Surrogate-model predictions

[estimated HSE06] monoclinic HfO2, single Mo atom replacing Hf immediately neighbouring one Al atom in place of a host Hf atom (remark: shallow levels aren't counted): depth of the -1/-2 level below the CBM = 0.94 eV
[ML-estimated HSE06] β-Ga2O3, first-neighbour pair formed by Mo occupying one Ga site and a vacancy on the O sublattice (remark: shallow levels aren't counted): ε(+4/+3) measured down from the conduction band edge = 2.7 eV
[estimated HSE06] wurtzite GaN, aluminum replacing a gallium atom next to a Mo_Ga substitution (remark: shallow levels aren't counted): +3/+2 level below the conduction band minimum = 2.43 eV
[ML-estimated HSE06] zinc-blende GaAs, O interstitial beside Na in place of one Ga atom (remark: shallow levels aren't counted): ε(0/-1) measured down from the conduction band edge = 1.02 eV